Machine-learning estimates, not calculations

{"compound": "RbLuS2(10-11) [R-3m]/MgSiN2(100) [Pna2_1] interface", "method": "surrogate r2SCAN+rVV10", "work of separation [J/m²]": 0.6}